Values estimated by a neural network

In0.0625Ga0.9375As0.625P0.375/Al0.25Ga0.75As0.875P0.125 heterostructure, coherently strained to (001)-oriented Zn0.875Cd0.125Se by ML-HSE06 + spin-orbit coupling (remark: this method failed a lab check) => band offset CBM(Al0.25Ga0.75As0.875P0.125) − CBM(In0.0625Ga0.9375As0.625P0.375) 0.1 eV
FrTaTeO6 [Ima2, No. 46] by ML-DFT (r2SCAN) => electron effective mass 0.7 m_0
κ-phase Hf9W4Co, (10-11)-oriented surface by an ML model of the study of adsorption in HSE06 (starting from r2SCAN+rVV10's structures) => HSE06 adsorption energy of C 0.2 eV
a-SiO2/a-HfO2 (oxide layer: 50% B + 50% W, 10.9×10¹⁴ cations/cm²) by ML-DFT (r2SCAN) (remark: a learned potential made the glass; this method failed a lab check; the HfO2 is largely crystalline) => Vth shift -0.21 V
K2ReOBr5 [Pnma, No. 62], (001)-oriented surface, from the bulk band edges by ML-hybrid DFT (HSE06) => ionization potential (IP) 6.2 eV
RbNdW2O8 [Pbcn, No. 60], Ti-for-Nd substitution by ML-DD-RSH-CAM (remark: further charges may be stable; 4f levels left out) => trap level Et − Ev (+/0) 4.2 eV
Sr3ZrO8 [P1, No. 1] by ML-r2SCAN+rVV10 => estimated bandgap energy 3.5 eV
C16H15HfO3S2 [P-1, No. 2] by ML-r2SCAN+rVV10 => electron effective mass 7 m_0
PbTiO3/PbHfxTi1−xO3 (x = 0.75) heterostructure, coherently strained to (001)-oriented GdScO3 by an ML model of a dielectric-dependent hybrid + spin-orbit coupling (remark: this method failed a lab check) => band offset CBM(PbHf0.75Ti0.25O3) − CBM(PbTiO3) 0.6 eV
Pt2Sn3 on O-terminated diamond(111) by ML-r2SCAN with HSE06 band edges (remark: this method failed a lab check) => n-type Schottky barrier 4.2 eV
amorphous Y36Hf35Zn29 oxide by ML-r2SCAN with HSE06's shift (remark: a learned potential made the glass; this method failed a lab check) => estimated Tauc optical gap 4.8 eV
PtSn on GaP(110) by ML-r2SCAN with HSE06 band edges (remark: this method failed a lab check) => n-type Schottky barrier 1.4 eV